Machine-learning estimates for materials that may not exist (not first-principles results):

Calculations on tetragonal GaPd₆Sb (P4/mmm) with ML-r²SCAN yield a smallest eigenvalue of the unscreened plasma frequency tensor of 2.1 eV.

Calculations on orthorhombic Cu₅PdY₂ (Cmcm) with ML-r²SCAN yield a smallest eigenvalue of the unscreened plasma frequency tensor of 3.0 eV.